Estimated by a model fitted to DFT

* trigonal Ag2F (10-10)/cubic GaAs (110) interface: ML-r2SCAN+rVV10 (remark: this method failed a lab check: work of separation) W_sep 1.48 J/m²
* D0a TaNi3 (010)/α2-Ti3Al (10-10) interface: ML-r2SCAN+rVV10 W_sep 5.48 J/m²
* Pnma IrGe(101) on Fm-3m Ni(100): ML-r2SCAN+rVV10 W_sep 3.91 J/m²
* Sr(111) on Mo5Si3(101) (W5Si3 structure): ML-r2SCAN+rVV10 (remark: this method has passed no lab check, and failed one on pairs that react) W_sep 2.2 J/m²
* tetragonal Ni2B (110)/tetragonal HfO2 (100) interface: ML-r2SCAN+rVV10 (remark: this method failed a lab check: work of separation) W_sep 1.95 J/m²
* CdSb-type ZnAs (010)/trigonal BaMg2Bi2 (10-11) interface: ML-r2SCAN+rVV10 W_sep 0.82 J/m²
* Pm-3m FeNi3(100) on Pm-3m PdCu3(110): ML-r2SCAN+rVV10 W_sep 3.29 J/m²
* hexagonal AuSn (10-11)/AlB2-type YSi2 (11-20) interface: ML-r2SCAN+rVV10 W_sep 1.6 J/m²
* Pm-3m HfRu(111) on Pm-3m Fe4N(111): ML-r2SCAN+rVV10 W_sep 4.22 J/m²
* hexagonal Ti (10-10)/body-centered tetragonal In (101) interface: ML-r2SCAN+rVV10 W_sep 2.87 J/m²
* tetragonal Nb5Te4 (110)/cubic YB12 (110) interface: ML-r2SCAN+rVV10 W_sep 1.72 J/m²
* CuZn (110) in contact with TaB (101) (CrB structure): ML-r2SCAN+rVV10 (remark: this method has passed no lab check, and failed one on pairs that react) W_sep 3.34 J/m²
* orthorhombic Cu3Sn (021)/bcc Na (100) interface: ML-r2SCAN+rVV10 W_sep 1.3 J/m²
* Os(0001) on Ti-ended Ti2SC(0001) (211 MAX structure): ML-r2SCAN+rVV10 (remark: this method has passed no lab check, and failed one on pairs that react) W_sep 5.65 J/m²
* tetragonal Ti2N (110)/CsCl-type NdZn (110) interface: ML-r2SCAN+rVV10 W_sep 2.64 J/m²
* bcc Cr (100)/tetragonal Mn2Au (001) interface: ML-r2SCAN+rVV10 W_sep 3.45 J/m²
* fcc Pd (111)/rhombohedral Ti5Al2C3 (0001) interface: ML-r2SCAN+rVV10 W_sep 5.64 J/m²
* P6/mmm AlB2(10-12) on Fm-3m RbH(110): ML-r2SCAN+rVV10 (remark: this method failed a lab check: work of separation) W_sep 0.62 J/m²
* monoclinic Ni5Ge3 (100)/bcc Cr (100) interface: ML-r2SCAN+rVV10 W_sep 3.9 J/m²
* I-42d CuInSe2(101) on Pbcm PbO(100): ML-r2SCAN+rVV10 W_sep 0.29 J/m²
* tetragonal MoO2 (100)/tetragonal Hf3Ge2 (110) interface: ML-r2SCAN+rVV10 W_sep 3.8 J/m²
* Pbcn Mo2C(111) on P63/mmc Nb2AlC(0001): ML-r2SCAN+rVV10 W_sep 4.52 J/m²
* hexagonal Nb3S4 (10-10)/tetragonal LaOF (100) interface: ML-r2SCAN+rVV10 (remark: this method failed a lab check: work of separation) W_sep 1.26 J/m²
* tetragonal CuAlS2 (110)/cubic Li2Te (110) interface: ML-r2SCAN+rVV10 W_sep 0.48 J/m²
* cubic RbGeI3 (110)/spinel ZnCr2O4 (110) interface: ML-r2SCAN+rVV10 W_sep 0.67 J/m²
* zinc-blende ZnTe (100)/orthorhombic BiInO3 (110) interface: ML-r2SCAN+rVV10 W_sep 0.85 J/m²
* Fm-3m CaO(100) on Pm-3m PbTiO3(100): ML-r2SCAN+rVV10 W_sep 1.29 J/m²
* Au (111) in contact with NbC (001) (rock salt structure): ML-r2SCAN+rVV10 (remark: this method has passed no lab check, and failed one on pairs that react) W_sep 1.7 J/m²
* Fe(110) on Ti-ended Ti2SnC(0001) (211 MAX structure): ML-r2SCAN+rVV10 (remark: this method has passed no lab check, and failed one on pairs that react) W_sep 4.64 J/m²
* Na (110) in contact with In2O3 (110) (bixbyite structure): ML-r2SCAN+rVV10 (remark: this method failed a lab check: a work of adhesion's change between two substrates) W_sep 1.67 J/m²
* Fd-3m C(111) on I-42d CuAlS2(110): ML-r2SCAN+rVV10 W_sep 1.68 J/m²
* antiperovskite Ti3InN (100)/hcp Er (0001) interface: ML-r2SCAN+rVV10 W_sep 2.94 J/m²